SnSr₂AsP (space group P2₁/m) was studied in ML-r2SCAN+rVV10, where its hole DOS effective mass equals 1.37 m0.
Within ML-r2SCAN+rVV10, Ru₂ZnTe₅ (space group Imm2) is found to have a hole DOS effective mass of 1.45 m0.
AgRb₂Cl₅ (space group I4mm) was studied in ML-r2SCAN+U+rVV10, where its hole DOS effective mass equals 4.9 m0.
RhPr₃Te₄ (space group Cc) was studied in ML-r2SCAN+rVV10, where its hole DOS effective mass equals 2.18 m0.
LiNTe (space group P1) was studied in ML-r2SCAN+rVV10, where its hole DOS effective mass equals 2.02 m0.
Within ML-r²SCAN, BaCs₂P₂O₆ (space group R3̄m) is found to have a hole DOS effective mass of 2.83 m0.
Within ML-r²SCAN, ZrAc₂P₂N₆ (space group R3̄m) is found to have a hole DOS effective mass of 0.97 m0.
alpha-PbGe₄O₉ was studied in ML-r²SCAN, where its hole DOS effective mass equals 11.1 m0.
FeNi₂F₆ (space group P2₁/c) was studied in ML-r2SCAN+U, where its hole DOS effective mass equals 27.3 m0.
Within ML-r²SCAN, AlAgBaF₆ (space group P3̄1c) is found to have a hole DOS effective mass of 30.5 m0.
FeCa₅N₄H₂ (space group Amm2) was studied in ML-r²SCAN, where its hole DOS effective mass equals 5.6 m0.
Mg₂Ba₃Si₂Sb₄ (space group P1) was studied in ML-r²SCAN, where its hole DOS effective mass equals 1.12 m0.
Sr6ZrO8 (space group Fm-3m) was studied in ML-r²SCAN, where its hole DOS effective mass equals 9.9 m0.
PmLiCs₂F₆ (space group Fm3̄m) was studied in ML-r²SCAN, where its hole DOS effective mass equals 21.6 m0.
Within ML-r2SCAN+rVV10, C₆H₂Li₂N₂S₄ (space group Pnma) is found to have a hole DOS effective mass of 5.9 m0.
Within ML-r2SCAN+U, MnVO₅H (space group P1̄) is found to have a hole DOS effective mass of 3.80 m0.
HgLi₂GeSe₄ (space group P4̄2m) was studied in ML-r²SCAN, where its hole DOS effective mass equals 1.85 m0.
BiSrO₃ (space group R3̄) was studied in ML-r²SCAN, where its hole DOS effective mass equals 3.09 m0.
In₂Ba₃O₅F₂ (space group I4/mmm) was studied in ML-r²SCAN, where its hole DOS effective mass equals 2.72 m0.
Within ML-r²SCAN, RbSbBrF₃ (space group P1̄) is found to have a hole DOS effective mass of 6.8 m0.
PuTlNaBr₆ (space group P3̄1c) was studied in ML-r2SCAN+U+rVV10, where its hole DOS effective mass equals 1.07 m0.
Within ML-r²SCAN, Y2KBiO6 (space group R3) is found to have a hole DOS effective mass of 17.0 m0.
Within ML-r2SCAN+rVV10, RbScP2Se7 (space group C2) is found to have a hole DOS effective mass of 2.42 m0.
MgSrLi₂Cl₆ (space group R3m) was studied in ML-r2SCAN+rVV10, where its hole DOS effective mass equals 6.0 m0.
Within ML-r2SCAN+rVV10, In₄Mg₂SeS₇ (space group P1̄) is found to have a hole DOS effective mass of 3.53 m0.
Sn₂Mn₃BaCl₁₂ (space group Cm) was studied in ML-r2SCAN+U+rVV10, where its hole DOS effective mass equals 4.2 m0.
Within ML-r²SCAN, WInScBaO₆ (space group F4̄3m) is found to have a hole DOS effective mass of 4.8 m0.
Within ML-r²SCAN, RhScLi₂O₄ (space group C2/m) is found to have a hole DOS effective mass of 5.0 m0.
Within ML-r2SCAN+rVV10, Se₂₂H₂₂PdBr₈O₆S₂ (space group P1̄) is found to have a hole DOS effective mass of 5.3 m0.
Within ML-r²SCAN, WCa₂BaN₄ (space group Pbca) is found to have a hole DOS effective mass of 9.4 m0.
Within ML-r2SCAN+rVV10, Nb₃Na₃K₄Cs₂Te₁₂ (space group P2) is found to have a hole DOS effective mass of 1.96 m0.
Within ML-r²SCAN, Hf₂Ti₂Sb₂PdO₁₂ (space group P3̄m1) is found to have a hole DOS effective mass of 5.4 m0.